Estimated by a model fitted to DFT

crystal; method; remark; work of separation [J/m²]
P-4m2 InGaP2(100) [zincblende (110)] on Pnma Sr3GeO(100); ML-r²SCAN+rVV10; -; 1.3
InGaO3(11-20) with a Zr(0001) overlayer; ML-r²SCAN+rVV10; this method failed a lab check: work of separation; 3.89
ScF3(110) with a V3S(110) overlayer; ML-r²SCAN+rVV10; this method failed a lab check: work of separation; 0.82
Pm-3m ScPt3(100) on Fm-3m Pd(100); ML-r²SCAN+rVV10; -; 4.86
I4/m Ti5Se4(110) on P63/mmc Mg(10-10); ML-r²SCAN+rVV10; -; 0.88
P6/mmm YGa2(0001) on R-3 SbI3(0001); ML-r²SCAN+rVV10; this method failed a lab check: work of separation; 2.24
SrAg5(0001) with a Ti3O(0001) overlayer; ML-r²SCAN+rVV10; -; 3.09
Ti5Si3(10-10) with a Ra(110) overlayer; ML-r²SCAN+rVV10; -; 1.76
ThGe(100) with a SrSn2As2(0001) overlayer; ML-r²SCAN+rVV10; -; 0.81
HfTe2(0001) with a Ru(0001) overlayer; ML-r²SCAN+rVV10; -; 1.32
V(110) with an Ir2Si(100) overlayer; ML-r²SCAN+rVV10; -; 5.98
Im-3m Fe(100) on P6/mmm TaB2(0001); ML-r²SCAN+rVV10; -; 5.02